Formula; Space group; Theory; Conduction band spin-splitting energy [meV]
ZnTiO3; P-1; ML-r2SCAN+SOC; 0.0
AgCdF3; R3c; ML-r2SCAN+SOC; 0.0
Ge3I8Cl4; C2/c; ML-r2SCAN+SOC; 0.0
RbNbBr3Cl3; R3m; ML-r2SCAN+SOC; 0.0
CdBON; R-3c; ML-r2SCAN+SOC; 0.0
InCu7Bi7F38; Cmcm; ML-r2SCAN+SOC; 0.0
O9H14N4NiTe4; P-1; ML-r2SCAN+SOC; 0.0
NaCaP; P-62m; ML-r2SCAN+SOC; 0.0
Cs2KLiBr4F4; P1; ML-r2SCAN+SOC; 0.5
Fr2AgScF6; Fm-3m; ML-r2SCAN+SOC; 0.0
YAuO3; P21/m; ML-r2SCAN+SOC; 0.0
CaBi2S4; Pnma; ML-r2SCAN+SOC; 0.0
C16H6AuCaF10N2; P-1; ML-r2SCAN+SOC; 0.0
B8H16HgN6Se2; C2/c; ML-r2SCAN+SOC; 0.0
C18H10Cl2N4O4; Cc; ML-r2SCAN+SOC; 0.0
MgCdSi2As4; I-4; ML-r2SCAN+SOC; 0.1
Na4Sn4(Y2O4)3F6; P-1; ML-r2SCAN+SOC; 0.0
La4CuAl3O12; Pbcn; ML-r2SCAN+SOC; 0.0
KBr3; Pnma; ML-r2SCAN+SOC; 0.0
ClBSe3; P21/c; ML-r2SCAN+SOC; 0.0
CaGdNH2; Cmcm; ML-r2SCAN+SOC; 0.0
Cs4Rb4PtWS6; Pm; ML-r2SCAN+SOC; 4.9
Ge14H18Br2Ta2Pd; P-1; ML-r2SCAN+SOC; 0.0
Cs4AgAuAs2; C2/m; ML-r2SCAN+SOC; 0.0